{"formula": "Zr3MgBa2O9", "sg": "P4/mmm, #123", "xc": "ML-r2SCAN", "electron effective mass [m0]": 0.6}
{"formula": "Cs2KRb2NaEu2Br12", "sg": "P212121", "xc": "ML-r2SCAN+rVV10", "electron effective mass [m0]": 17}
{"formula": "Pd3ZnO7", "sg": "Pnma, #62", "xc": "ML-r2SCAN", "electron effective mass [m0]": 1.5}
{"formula": "Sn3P4", "sg": "Fd-3m, #227", "xc": "ML-r2SCAN+rVV10, without spin-orbit coupling, over all directions", "electron effective mass [m0]": 0.23}
{"formula": "H5BNCl", "sg": "Cmc21, #36", "xc": "ML-r2SCAN+rVV10", "electron effective mass [m0]": 0.9}
{"formula": "B10H8Cl2Fe", "sg": "C2/c, #15", "xc": "ML-r2SCAN+rVV10", "electron effective mass [m0]": 9}
{"formula": "C12H17NO4", "sg": "C2/c, #15", "xc": "ML-r2SCAN+rVV10", "electron effective mass [m0]": 7}
{"formula": "CrSn2F9", "sg": "C2", "xc": "ML-r2SCAN+U", "electron effective mass [m0]": 1.9}
{"formula": "ZnWO4", "sg": "Cmcm", "xc": "ML-r2SCAN", "electron effective mass [m0]": 1.9}
{"formula": "Ti3Bi2K2O10", "sg": "Pc, #7", "xc": "ML-r2SCAN+rVV10", "electron effective mass [m0]": 1.6}
{"formula": "BiK2F8", "sg": "C2/m, #12", "xc": "ML-r2SCAN+U", "electron effective mass [m0]": 15}
{"formula": "Cr3Sb7O13P", "sg": "F-43c, #219", "xc": "ML-r2SCAN+U", "electron effective mass [m0]": 1.9}
{"formula": "MnYCsSe3", "sg": "Cmcm, #63", "xc": "ML-r2SCAN", "electron effective mass [m0]": 2.6}
{"formula": "Fe2O2S", "sg": "P-3m1", "xc": "ML-r2SCAN", "electron effective mass [m0]": 3}
{"formula": "USc2K2Se6", "sg": "C2/m, #12", "xc": "ML-r2SCAN+rVV10", "electron effective mass [m0]": 8}
{"formula": "CrTeO6", "sg": "P1, #1", "xc": "ML-r2SCAN", "electron effective mass [m0]": 5}
{"formula": "LiC3O3N3H3F", "sg": "R3m, #160", "xc": "ML-r2SCAN+rVV10", "electron effective mass [m0]": 4}
{"formula": "SnGa5Sb3Te", "sg": "C2/c, #15", "xc": "ML-HSE06 with spin-orbit coupling where it matters, over all directions", "electron effective mass [m0]": 0.07}
{"formula": "Bi3AsSe3", "sg": "P21/m, #11", "xc": "ML-r2SCAN+rVV10", "electron effective mass [m0]": 0.18}
{"formula": "FrAuCl3", "sg": "I4/mmm", "xc": "ML-r2SCAN+rVV10", "electron effective mass [m0]": 0.23}
{"formula": "BaTaB2O6", "sg": "R-3, #148", "xc": "ML-r2SCAN", "electron effective mass [m0]": 2.3}
{"formula": "CdRb4Sb2", "sg": "R-3m, #166", "xc": "ML-r2SCAN+rVV10", "electron effective mass [m0]": 0.25}
{"formula": "Ir2Ag4NbCs3F20", "sg": "P-1, #2", "xc": "ML-r2SCAN", "electron effective mass [m0]": 31}
{"formula": "CoCs2Se2", "sg": "Ibam, #72", "xc": "ML-r2SCAN+rVV10", "electron effective mass [m0]": 9}
{"formula": "Rb2PO3F", "sg": "Pnma, #62", "xc": "ML-r2SCAN", "electron effective mass [m0]": 0.5}
{"formula": "C6H16In2O2Se5", "sg": "C2/c", "xc": "ML-r2SCAN+rVV10", "electron effective mass [m0]": 0.9}
{"formula": "MgGd4O9", "sg": "P2/c, #13", "xc": "ML-r2SCAN", "electron effective mass [m0]": 2.4}
{"formula": "OsScPb2O6", "sg": "C2/m, #12", "xc": "ML-r2SCAN", "electron effective mass [m0]": 1.2}
{"formula": "PbNaRb2Cl5", "sg": "Cmc21, #36", "xc": "ML-r2SCAN+rVV10", "electron effective mass [m0]": 1.1}
{"formula": "C5H5NICl", "sg": "P-1, #2", "xc": "ML-r2SCAN+rVV10", "electron effective mass [m0]": 4}
{"formula": "K2Ca2Ge2O7", "sg": "I4/mmm", "xc": "ML-r2SCAN", "electron effective mass [m0]": 0.4}
{"formula": "Ga2Te3", "sg": "I-42d, #122", "xc": "ML-r2SCAN+rVV10", "electron effective mass [m0]": 0.3}